Approximate values: calculated results with some random noise added.

Evaluating the segregation energy (from the interior of In0.5Ga0.5As) for As- or P-site Bi at the In₀.₅Ga₀.₅As-on-InP(001) interface (0.72×10¹⁴ per cm²) with approximate DFT (r2SCAN) gives 0.1 eV.
In approximate DFT (r2SCAN), the binding energy (positive if they attract) (Ti_Si(0) + v_N(+1) → Ti_Si–v_N(+1)) associated with a missing N atom next to a Ti substitutional on Si (VN–TiSi) in β-Si₃N₄ (P6₃/m, no. 176) is 0.65 eV.
When a solid solution of aluminum in iridium at a temperature of 550 K is treated with approximate DFT (r2SCAN), the segregation energy at the deepest site is -0.45 eV.
The approximate HSE06 + SOC data give the hole barrier from the first layer into the second for GaAs/AlAs0.9375P0.0625 on GaAs(110) as 0.5 eV.
